Estimated by a model fitted to DFT

surrogate r2SCAN+rVV10 gives Pm-3m Ni3Si(100) on I4/mcm W5Si3(100) a work of separation of 4.2 J m-2.